Estimated by a model fitted to DFT

[ML-estimated hybrid DFT (HSE06)] monoclinic HfO2 (P21/c), interstitial Cu next to interstitial N (remark: shallow levels aren't counted): ε(0/-2) − Ev = 3.47 eV
[ML-predicted hybrid DFT (HSE06)] 4H-SiC, P at the Si position adjacent to S at the Si position (remark: shallow levels aren't counted): ε(+1/0) − Ev = 3.05 eV